## Ba₈InAtN₄ [C2/m, #12]
ML-r²SCAN+rVV10 results
θD: 142 K

## strontium ruthenium arsenide (SrRuAs₂) [P4/nmm, #129]
ML-r2SCAN results
ΔEf with SOC: -0.7 eV atom⁻¹

## Rb3YBr6 [R-3]
ML-r²SCAN+rVV10 shifted to the HSE06 gap results
static electronic birefringence: 0.005

## TlZnSiO₃(OH) [P2₁2₁2₁, #19]
ML-r2SCAN results
maximum longitudinal piezoelectric voltage coefficient: 18 mV m/N